Rough figures, taken from calculations and perturbed at random

Q: What does approximate HSE06 give for Y at a Hf site in monoclinic HfO2 [P21/c]?
A: The 0/-1 ionization level above the VBM is 0.43 eV.

Task: estimate the approximate HSE06 result for Mg substituting for Al and substitutional C on the O site on neighbouring sites in corundum (Al2O3).
Answer: position of the +1/0 level above the VBM 2.78 eV